ML estimates for materials that may not exist (not first-principles results)

ML-r²SCAN shifted to the HSE06 gap run on As₂MnO₄ (space group Fd-3m) finished: direct absorption edge (α = 10 μm⁻¹) = 4.33 eV